{"formula": "SrV2Ge4O12", "sg": "P1", "xc": "ML-DFT-HSE06", "electronic permittivity": 3.37}
{"formula": "hexagonal MoS2 (0001)/A-type Sc2O3 (0001) heterostructure", "xc": "ML-r²SCAN+rVV10 with HSE06 band edges", "valence offset (film less substrate) [eV]": 1.77}
{"formula": "In2B", "sg": "P2_1/c", "case": "migration of the B vacancy, path: the easiest", "xc": "ML-r²SCAN on a learned potential's paths", "migration barrier [eV]": 1.63}
{"formula": "(100) Mg33V3CuO40 surface", "sg": "P2_1/c", "xc": "ML-r²SCAN+U", "surface energy [J/m²]": 1.08}